Values estimated by a neural network (not simulated directly).

* Al2GeO7Si [P-31m, #162]: ML-r2SCAN + spin-orbit coupling conduction band spin-splitting energy 0.0 meV
* Au2Pd8Tl [C2/m, #12]: ML-r²SCAN volume-normalized absorption cross section of a small nanosphere in water (400–700 nm) 18.4 μm²/μm³
* Fe(110) on Y2Si2O7(110) (thortveitite structure): ML-r2SCAN+rVV10 (remark: this method failed a lab check) Wad (capped at 2γ_metal) 1.28 J/m^2
* OsTa2 [I4/mmm, #139]: ML-r²SCAN d ln μ/d ln V of the magnetic moment μ 4.98